Rough figures, taken from calculations and perturbed at random

According to approximate HSE06, an extra F atom between lattice sites as a nearest neighbour of substitutional S on the C site in 4H-SiC has a neutral binding energy of 3.66 eV.